Machine-learning estimates for materials that may not exist.

Calculations on a neutral Ni vacancy in EuNiTe (Pnma) (Ni-rich) with ML-r2SCAN meta-GGA yield a formation energy of -0.2 eV.
Calculations on the neutral Pt vacancy (V_Pt) in BePtSe3 (No. 12) (Pt-rich regime) with ML-r2SCAN+rVV10 yield a formation energy of 3.3 eV.
With ML-r2SCAN+rVV10, we obtain for the neutral P vacancy (V_P) in Sr3In2P4 (No. 58) (P-rich regime) a formation energy of 2.3 eV.
Calculations on the neutral Ba vacancy (V_Ba) in barium germanate (No. 2) (Ba-rich regime) with ML-r2SCAN meta-GGA yield a formation energy of 10.6 eV.